formula, space group, system, theory, remark, result
MoSe3, Pna21, interstitial Se, ML-r2SCAN with HSE06 band edges, further charges may be stable, transition level above valence band (+1/0) 0.38 eV
"Pm-3m ScPd3(110) on F-43m GaAs(100), fit 2", -, -, ML-r2SCAN+rVV10 with HSE06 band edges, this method failed a lab check, electron barrier 0.95 eV
B2Be2F4H3N3, "R3, no. 146", -, ML-r2SCAN+rVV10, -, hole mass 1.30 m_e
HfTa2ReFeSi2, Amm2, (104) surface, ML-DFT-r2SCAN, -, surface energy 2.70 J/m2
CrInMo2O8, "P-3m1, no. 164", -, ML-r2SCAN+U, -, energy of formation -1.94 eV/atom
monolayer Bi2Se3 on RhTe2, -, -, ML-r2SCAN+rVV10 with HSE06 band edges, this method failed a lab check, electron barrier -0.38 eV
Cs3PuSe8Y3, "P-1, no. 2", -, ML-r2SCAN+rVV10, -, hole mass 1.67 m_e
"In0.875Ga0.125As0.5Sb0.5/InAs interface, (110) orientation, at the in-plane lattice constant of CdS0.75Te0.25", -, -, ML-HSE06 with spin–orbit coupling, this method failed a lab check, electron barrier from the first layer into the second -0.35 eV
amorphous Ga41Si24W24In11 oxide, -, -, ML-r2SCAN+rVV10, a learned potential made the glass, formation energy -2.25 eV/atom
Co2Nb(201) surface, "Pnma, no. 62", -, ML-DFT-r2SCAN, -, work function 4.37 eV
hafnium monosilicide, "Cmcm, no. 63", "silicon diffusion via vacancies, path: the easiest", ML-r2SCAN on a learned potential's paths, -, migration barrier 0.74 eV
monolayer HfS2/Zn(0001) interface, -, -, ML-r2SCAN+rVV10 with HSE06 band edges, this method failed a lab check, electron barrier 0.27 eV